Cs4PtP2 in R-3m by ML-r²SCAN+rVV10 shifted to the HSE06 gap → ordinary-ray index of refraction at a wavelength of 589 nm 2.50
Na2MgCoO4 in I-4 by ML-r²SCAN+U shifted to the HSE06 gap → ordinary-ray index of refraction at a wavelength of 589 nm 2.04
BaCrAmO<sub>4</sub> in I4mm, no. 107 by ML-r²SCAN+U shifted to the HSE06 gap → ordinary-ray index of refraction at a wavelength of 589 nm 2.27
BaOsCl6 in R-3m by ML-r²SCAN+rVV10 shifted to the HSE06 gap → ordinary-ray index of refraction at a wavelength of 589 nm 2.15